The numbers that follow are not calculations or measurements: all are machine-learned estimates of what the specified method would give. Some random noise has been added.

Applied to the tellurium–vacancy complex (Te$_{\mathrm{O}}$–V$_{\mathrm{O}}$) in ferroelectric orthorhombic HfO$_2$, surrogate HSE06 hybrid DFT gives the pair binding energy (isolated defects minus complex) for neutral pair from neutral constituents as 1.7 eV.
We consider an interstitial Zn atom trapped by a vacant site bordered by one N in substitutional positions in diamond-cubic Ge (Fd-3m), for which the surrogate HSE06 hybrid DFT neutral-interstitial binding energy is 4.4 eV.
For nickel monoaluminide (110) on Ti-terminated aluminium diboride-type titanium diboride (0001) with B at 0.44 monolayer coverage trapped beneath the film (remark: not checked against measurements), the surrogate r2SCAN meta-GGA interfacial work of separation (both surfaces relaxed, impurity retained by the one that binds it more strongly) is 3.80 J m-2.
The table lists the surrogate HSE06 hybrid DFT E_bind (positive means attraction) for neutral pair from neutral constituents for the complex formed by a silicon-for-selenium substitution and a tantalum-for-zinc substitution in ZnSe as 3.33 eV.
Our surrogate HSE06 hybrid DFT estimate of the binding energy (neutral pair from neutral constituents, positive if bound) for a complex of the Ta interstitial and the Zr interstitial (Ta_i–Zr_i) in diamond cubic elemental silicon (Fd-3m) is about 1.3 eV.
The predicted dopant segregation energy (positive if the dopant prefers the semiconductor interior to every interface site) for the lithium/silicon (111) interface with a single Se atom replacing Si (remark: an idealized interface), using surrogate r2SCAN meta-GGA, is -3.0 eV.
When a substitutional C atom at the interface of Hf$_{4}$CuSi$_{4}$ on silicon (100) (remark: an idealized interface) is treated with surrogate r2SCAN meta-GGA, the best-site segregation energy (interface minus semiconductor interior) is -1.3 eV.
When the (Al_Ge–Pt_Ge) defect complex in diamond-cubic Ge (Fd-3m) is treated with surrogate HSE06 hybrid DFT, the binding energy (positive if they attract) (between neutral defects) is 0.61 eV.
We consider a vacancy of O next to interstitial Al in ZrSiO4 (I41/amd), for which the surrogate HSE06 hybrid DFT E_bind (neutral pair from neutral constituents, positive = bound) is 1.9 eV.
According to surrogate r2SCAN meta-GGA, the segregation energy (dopant energy at the best interface site minus that inside the semiconductor) for substitutional Be placed at the Nb$_{3}$Rh (relaxed from COD 1538197)-on-SiGe (110) interface (remark: an idealized interface) equals -1.2 eV.
Surrogate HSE06 hybrid DFT interstitial trapping energy for the dopant-decorated vacancy MgV in diamond-cubic Ge with an extra Cl atom between lattice sites attached (remark: all defects neutral): 2.8 eV.
The entry for a pair made of interstitial sodium and interstitial titanium in diamond-cubic germanium records the surrogate HSE06 hybrid DFT binding energy (> 0 is attractive) for neutral defects as about 0.4 eV.
System: one Ge atom in place of a host Si atom at the interface of pentatungsten trisilicide (W5Si3 type) on silicon (111) (remark: an idealized interface); functional: surrogate r2SCAN meta-GGA; dopant segregation energy (positive if the dopant prefers the semiconductor interior to every interface site): about 0.1 eV.
Modelling the ruthenium (0001)/X1 oxyorthosilicate-type lanthanum oxyorthosilicate ($\bar{1}$01) junction incorporating Al at an areal density of 6.9 nm^-2 (remark: this method failed a lab check: a work of adhesion's change between two substrates) with surrogate r2SCAN+rVV10, one finds that the work of separation (relaxed, with the impurity staying on whichever surface gives the lower energy) is 1.36 J m-2.
In the surrogate HSE06 hybrid DFT description of a complex of substitutional Mn on the Ga site and a Ga vacancy defect in monoclinic Ga₂O₃, the pairing energy for neutral pair from neutral constituents (energy released on pairing) is 2.22 eV.
Within the surrogate HSE06 hybrid DFT approximation, the binding energy of the complex (> 0 is attractive) for neutral pair from neutral constituents for the complex formed by substitutional Y on the W site and O in an interstitial position in tungstenite (tungsten disulfide) (P6₃/mmc) takes the value about 0.5 eV.
